Machine-learning estimates for materials that may not exist (not calculations):

When the 1T-Nb2CS2 bilayer is calculated with ML-r2SCAN+rVV10 (remark: this method failed a lab check), the work of adhesion (W_ad) is 0.393 J m⁻².
When bilayer CoTeS3 is calculated with ML-r2SCAN+rVV10 (remark: this method failed a lab check), the work of adhesion (W_ad) is 0.452 J m⁻².
We ran ML-r2SCAN+rVV10 on bilayer LuI3 (remark: this method failed a lab check) and found that its work of adhesion (W_ad) is 0.185 J m⁻².
When bilayer RhNiTe4 is calculated with ML-r2SCAN+rVV10 (remark: this method failed a lab check), the work of adhesion (W_ad) is 0.743 J m⁻².
We ran ML-r2SCAN+rVV10 on CsHg5Cl11 in bilayer form (remark: this method failed a lab check) and found that its work of adhesion (W_ad) is 0.375 J m⁻².
When HfIrS4 in bilayer form is calculated with ML-r2SCAN+rVV10 (remark: this method failed a lab check), the work of adhesion (W_ad) is 0.347 J m⁻².
When CoC2N2S2 in bilayer form is calculated with ML-r2SCAN+rVV10 (remark: this method failed a lab check), the work of adhesion (W_ad) is 0.219 J m⁻².
When InSe2O5(OH) in bilayer form is calculated with ML-r2SCAN+rVV10 (remark: this method failed a lab check), the work of adhesion (W_ad) is 0.282 J m⁻².
When bilayer ZrNbSe4 is calculated with ML-r2SCAN+rVV10 (remark: this method failed a lab check), the work of adhesion (W_ad) is 0.339 J m⁻².
When FeTe in bilayer form is calculated with ML-r2SCAN+rVV10 (remark: this method failed a lab check), the work of adhesion (W_ad) is 0.324 J m⁻².
When LiI(H2O)2 in bilayer form is calculated with ML-r2SCAN+rVV10 (remark: this method failed a lab check), the work of adhesion (W_ad) is 0.346 J m⁻².
When PbLa2S4 in bilayer form is calculated with ML-r2SCAN+rVV10 (remark: this method failed a lab check), the work of adhesion (W_ad) is 0.360 J m⁻².